ML-r2SCAN+rVV10 gives Be$_{2}$Ga$_{2}$CuSi$_{2}$P$_{21}$ (space group P222) an effective mass of holes of 0.7 m_0.